Cs2Li14Pb3O14 (Immm, No. 71) was studied in ML-r²SCAN, where its phonon contribution to the Helmholtz free energy (T = 600 K) equals -45 meV per atom. Within ML-r²SCAN, Cs2BaPt2(CN)8 (P4/mmm, No. 123) is found to have a phonon contribution to the Helmholtz free energy (T = 600 K) of -66 meV per atom. Within ML-r²SCAN, Y2Se2Te (C2/m, No. 12) is found to have a phonon contribution to the Helmholtz free energy (T = 600 K) of -197 meV per atom. Pt3Sc2 (P6_3/mmc, No. 194) was studied in ML-r²SCAN, where its phonon contribution to the Helmholtz free energy (T = 600 K) equals -194 meV per atom. Within ML-r²SCAN, SrAg2SiSeS3 (P1) is found to have a phonon contribution to the Helmholtz free energy (T = 600 K) of -175 meV per atom. K3Cr6Se14 (R-3, No. 148) was studied in ML-r²SCAN, where its phonon contribution to the Helmholtz free energy (T = 600 K) equals -181 meV per atom. TaCl4F (I-4, No. 82) was studied in ML-r²SCAN+rVV10, where its phonon contribution to the Helmholtz free energy (T = 600 K) equals -159 meV per atom. La4MgCr3I12 (P-1, No. 2) was studied in ML-r²SCAN+U, where its phonon contribution to the Helmholtz free energy (T = 600 K) equals -255 meV per atom. La3Ga4Bi8Ir3 (P4mm, No. 99) was studied in ML-r²SCAN, where its phonon contribution to the Helmholtz free energy (T = 600 K) equals -242 meV per atom. Zr3Pd4Bi4 (I-42m) was studied in ML-r²SCAN, where its phonon contribution to the Helmholtz free energy (T = 600 K) equals -194 meV per atom. Within ML-r²SCAN+U, Eu2MnGe2O7 (P-42_1m, No. 113) is found to have a phonon contribution to the Helmholtz free energy (T = 600 K) of -83 meV per atom. PbGdFe2O5 (Pmma) was studied in ML-r²SCAN+U, where its phonon contribution to the Helmholtz free energy (T = 600 K) equals -91 meV per atom. Cu2O4F (Cc, No. 9) was studied in ML-r²SCAN+U, where its phonon contribution to the Helmholtz free energy (T = 600 K) equals -49 meV per atom. Within ML-r²SCAN, La4V2Si5 (Ibam) is found to have a phonon contribution to the Helmholtz free energy (T = 600 K) of -142 meV per atom. Sr3Ho6Os2Pt4S9 (P-1, No. 2) was studied in ML-r²SCAN+rVV10, where its phonon contribution to the Helmholtz free energy (T = 600 K) equals -169 meV per atom. Within ML-r²SCAN, double perovskite tricalcium tungstate is found to have a phonon contribution to the Helmholtz free energy (T = 600 K) of -57 meV per atom.